Zn3Ni2 (space group Pmna) | ML-r²SCAN | ρ·λ: 11 ×10⁻¹⁶ Ω m²
V2Co4S2O15 (space group P4/mmm) | ML-r2SCAN+U | mean-field ordering temperature: 66 K